Approximate values from a learned model for materials that may not exist:

Q: What does ML-revTPSS give for Ca3Sc2In14Pb in P-1, triclinic?
A: The estimated bandgap energy is 0.00 eV.

Task: estimate the ML-r2SCAN+rVV10 result for Ba3MgNb2O9 (0001) on a Li2Te (111) substrate (remark: this method failed a lab check).
Answer: work of interfacial separation 1.18 J m⁻²

Q: What does ML-r2SCAN give for Ba3(AlS3)P in P63/mmc?
A: The static dielectric constant κ is 14.1.

Q: What does ML-r2SCAN+rVV10 with HSE06 band edges give for V2O5 (001) (shcherbinaite type) covered by Ir (111)?
A: The n-type Schottky barrier height is 0.47 eV.

Q: What does ML-r2SCAN give for the (001) surface of BaSeO4 in I41/a, tetragonal?
A: The γ_surf is 0.41 J m⁻².

Q: What does ML-r2SCAN give for the (101) surface of TiCuGeAs in P4/nmm, tetragonal?
A: The γ_surf is 1.28 J m⁻².

Q: What does ML-r2SCAN give for RbNaZn3O4 in Cm, monoclinic?
A: The average electron effective mass is 0.30 m₀.

Task: estimate the ML-r2SCAN result for K2VO2F3 in Pnma.
Answer: high-frequency dielectric constant ε∞ (r2SCAN) 2.49

Q: What does ML-r2SCAN give for LaSc9In4Ge2B12 in P3m1?
A: The bulk modulus B is 110 GPa.

Task: estimate the ML-r2SCAN result for the (112) surface of Sr2TaWO6 in I4/m, tetragonal.
Answer: γ_surf 1.48 J m⁻²

Q: What does ML-r2SCAN give for Cu87Ni8Zr5 metallic glass (remark: a learned potential made the glass)?
A: The formation energy per atom (E_form) is 0.05 eV atom⁻¹.

Q: What does ML-r2SCAN+rVV10 with HSE06 band edges give for the 1L SnSe/NiSi2 (111) interface (remark: this method failed a lab check)?
A: The n-type Schottky barrier height is 0.82 eV.